Estimated by a model fitted to DFT

Within ML-DFT-HSE06, B on Ga's site next to interstitial H in CuAu-I ordered InGaAs2 (P-4m2) (an ordered alloy) is found to have a binding energy Eb for (B_Ga–Hᵢ)¹⁺ from B_Ga⁰ + Hᵢ¹⁺ (positive means attraction) of 0.35 eV.
P on N's site next to interstitial Cr in wurtzite GaN (P63mc) was studied in ML-DFT-HSE06, where its binding energy Eb for Fermi level at the valence band maximum (positive means attraction) equals 0.26 eV.
Within ML-predicted DFT-HSE06, a defect pair of W substituting for B and a Co interstitial defect in h-BN (P6₃/mmc, #194) (remark: shallow levels aren't counted) is found to have a (1-/2-) CTL above the VBM of 5.39 eV.
Within estimated DFT-HSE06, In on Zr's site next to Y on Zr's site in monoclinic ZrO2 (P21/c) (remark: shallow levels aren't counted) is found to have a (0/2-) CTL above the VBM of 1.17 eV.
Within ML-DFT-HSE06, Ag on Ge's site next to Al on Ge's site in diamond-cubic Ge (Fd-3m) is found to have a binding energy Eb for Fermi level at the valence band maximum (positive means attraction) of 0.6 eV.
A defect pair of Be substituting for Ca and a Ca-site vacancy in CaF₂ (Fm3̄m, #225) was studied in ML-DFT-HSE06 (remark: shallow levels aren't counted), where its (1-/2-) CTL above the VBM equals 2.28 eV.
Within ML-DFT-HSE06, Nb on Al's site next to Zr on Al's site in wurtzite AlN (P63mc) is found to have a binding energy Eb for Fermi level at the conduction band minimum (positive means attraction) of 1.3 eV.
Within surrogate DFT-HSE06, a defect pair of a Ga antisite on the As site and Re substituting for Ga in zincblende AsGa (F4̄3m, #216) is found to have a binding energy Eb for neutral pair from neutral constituents (positive means attraction) of 1.86 eV.
V_Zn-mediated La_Zn diffusion in zincblende SeZn (F4̄3m, #216) (q = -1) was studied in ML-DFT-HSE06, where its migration barrier equals 1.79 eV.
Within ML-predicted DFT-HSE06, Au on Si's site next to interstitial Ni in diamond cubic Si (Fd-3m) is found to have a binding energy Eb for (Au_Si–Niᵢ)¹⁺ from Au_Si¹⁺ + Niᵢ⁰ (positive means attraction) of 0.64 eV.
Within surrogate DFT-r2SCAN, interstitial As (Asᵢ) diffusion in zincblende GaP (F4̄3m, #216) (q = -1) is found to have a migration barrier of 0.92 eV.
Interstitial Hf (Hfᵢ) diffusion in wurtzite BeO (P6₃mc, #186) (q = +4) was studied in ML-DFT-HSE06, where its migration barrier equals 2.9 eV.
Si on Ga's site next to a vacancy of O in InGaZnO4 (P2/m) (an ordered alloy) was studied in estimated DFT-HSE06, where its binding energy Eb for (Si_Ga–V_O)¹⁺ from Si_Ga¹⁺ + V_O⁰ (positive means attraction) equals -0.43 eV.
A defect pair of Cl substituting for C and Ga substituting for C in 4H-CSi (P6₃mc, #186) was studied in surrogate DFT-HSE06 (remark: shallow levels aren't counted), where its (3+/2+) CTL above the VBM equals 0.08 eV.
V_N-mediated Mn_N diffusion in WC-type NTa (P6̄m2, #187) was studied in ML-estimated DFT-r2SCAN, where its migration barrier equals 4.76 eV.
Within surrogate DFT-HSE06, interstitial Bi (Biᵢ) diffusion in garnet Al₅O₁₂Y₃ (Ia3̄d, #230) (q = +3) is found to have a migration barrier of 1.54 eV.